Estimated by a model fitted to DFT

## tetragonal FePd(001) grown on cubic SrN$_{2}$O$_{6}$(100)
surrogate r2SCAN+rVV10 results
remark: this method failed a lab check: work of separation
work of separation W$_{sep}$: 3.82 J m⁻²

## cubic MgSe(100) grown on cubic Cu$_{3}$TaSe$_{4}$(100)
surrogate r2SCAN+rVV10 results
work of separation W$_{sep}$: 0.84 J m⁻²

## Co(0001) on ZrSi2(001) (C49 structure)
surrogate r2SCAN+rVV10 results
remark: this method has passed no lab check, and failed one on pairs that react
work of separation W$_{sep}$: 3.65 J m⁻²

## cubic TaN(100) grown on tetragonal TaP(001)
surrogate r2SCAN+rVV10 results
work of separation W$_{sep}$: 3.4 J m⁻²

## cubic VN(100) grown on orthorhombic Sr$_{3}$P$_{4}$(110)
surrogate r2SCAN+rVV10 results
remark: this method failed a lab check: work of separation
work of separation W$_{sep}$: 0.89 J m⁻²

## cubic TiN(100) grown on tetragonal ThOS(001)
surrogate r2SCAN+rVV10 results
remark: this method failed a lab check: work of separation
work of separation W$_{sep}$: 0.81 J m⁻²

## orthorhombic YGe$_{3}$(001) grown on rhombohedral MgAl$_{2}$Se$_{4}$(0001)
surrogate r2SCAN+rVV10 results
remark: this method failed a lab check: work of separation
work of separation W$_{sep}$: 0.41 J m⁻²

## C15 YNi$_{2}$(100) grown on antiperovskite K$_{3}$AuO(110)
surrogate r2SCAN+rVV10 results
remark: this method failed a lab check: work of separation
work of separation W$_{sep}$: 1.69 J m⁻²

## Pd(111)–CoSi$_{2}$(110) interface
surrogate r2SCAN+rVV10 results
remark: this method has passed no lab check, and failed one on pairs that react
work of separation W$_{sep}$: 4.24 J m⁻²

## cubic ScSe(100) grown on fluorite-type HgF$_{2}$(110)
surrogate r2SCAN+rVV10 results
remark: this method failed a lab check: work of separation
work of separation W$_{sep}$: 4.31 J m⁻²

## fcc Ni(110) grown on hcp Lu(10$\bar{1}$0)
surrogate r2SCAN+rVV10 results
work of separation W$_{sep}$: 4.57 J m⁻²

## tetragonal CoPt(100) grown on tetragonal BaWO$_{4}$(101)
surrogate r2SCAN+rVV10 results
remark: this method failed a lab check: work of separation
work of separation W$_{sep}$: 0.71 J m⁻²

## cubic antiperovskite Ca$_{3}$PN(110) grown on chalcopyrite AgInTe$_{2}$(110)
surrogate r2SCAN+rVV10 results
work of separation W$_{sep}$: 1.23 J m⁻²

## rhombohedral SbI$_{3}$(0001) grown on antifluorite Mg$_{2}$Si(111)
surrogate r2SCAN+rVV10 results
work of separation W$_{sep}$: 0.56 J m⁻²

## cubic SrO(100) grown on tetragonal Ba$_{2}$SnO$_{4}$(001)
surrogate r2SCAN+rVV10 results
work of separation W$_{sep}$: 0.49 J m⁻²

## I4/mmm Gd2BiO2(001) on P-6m2 WC(10-10)
surrogate r2SCAN+rVV10 results
work of separation W$_{sep}$: 3.34 J m⁻²

## R-3c RhF3(01-12) on Pnma Sr2Si(100)
surrogate r2SCAN+rVV10 results
work of separation W$_{sep}$: 3.96 J m⁻²

## hexagonal TiSe(10$\bar{1}$0) grown on hexagonal TaS$_{2}$(0001)
surrogate r2SCAN+rVV10 results
work of separation W$_{sep}$: 0.4 J m⁻²

## cubic RuAl(110) grown on tetragonal W$_{5}$Si$_{3}$(110)
surrogate r2SCAN+rVV10 results
work of separation W$_{sep}$: 4.73 J m⁻²

## fcc Cu(111) grown on tetragonal KN$_{3}$(100)
surrogate r2SCAN+rVV10 results
remark: this method failed a lab check: work of separation
work of separation W$_{sep}$: 0.59 J m⁻²

## Fm-3m ZrB12(110) on Pbca HfO2(010)
surrogate r2SCAN+rVV10 results
remark: this method failed a lab check: work of separation
work of separation W$_{sep}$: 2.74 J m⁻²

## monoclinic Ni$_{3}$Sn$_{4}$(001) grown on cubic Na$_{2}$Se(111)
surrogate r2SCAN+rVV10 results
remark: this method failed a lab check: work of separation
work of separation W$_{sep}$: 0.42 J m⁻²

## orthorhombic Cu$_{2}$GeTe$_{3}$(010) grown on fcc Ag(100)
surrogate r2SCAN+rVV10 results
work of separation W$_{sep}$: 0.99 J m⁻²

## Cmcm ZrSi2(010) on Fm-3m ScB12(100)
surrogate r2SCAN+rVV10 results
work of separation W$_{sep}$: 4.11 J m⁻²

## Cmcm HfSi2(021) on P4/mbm V3B2(100)
surrogate r2SCAN+rVV10 results
work of separation W$_{sep}$: 4.17 J m⁻²

## cubic LaTe(100) grown on tetragonal TeO$_{2}$(101)
surrogate r2SCAN+rVV10 results
remark: this method failed a lab check: work of separation
work of separation W$_{sep}$: 2.42 J m⁻²

## cubic TiRu(100) grown on tetragonal ZrH$_{2}$(112)
surrogate r2SCAN+rVV10 results
work of separation W$_{sep}$: 3.32 J m⁻²

## Pm-3m NiAl(110) on Fd-3m Si(100)
surrogate r2SCAN+rVV10 results
remark: this method failed a lab check: work of separation
work of separation W$_{sep}$: 2.61 J m⁻²

## rhombohedral RbDyO$_{2}$(0001) grown on cubic Si(111)
surrogate r2SCAN+rVV10 results
work of separation W$_{sep}$: 0.51 J m⁻²

## α-B$_{6}$O(01$\bar{1}$2) grown on monoclinic BiO$_{2}$(100)
surrogate r2SCAN+rVV10 results
work of separation W$_{sep}$: 3.81 J m⁻²

## zinc-blende BeTe(111)A grown on hexagonal TlInS$_{2}$(0001)
surrogate r2SCAN+rVV10 results
work of separation W$_{sep}$: 0.3 J m⁻²

## I4/mmm TaNi2(112) on Fm-3m TaC(100)
surrogate r2SCAN+rVV10 results
work of separation W$_{sep}$: 4.27 J m⁻²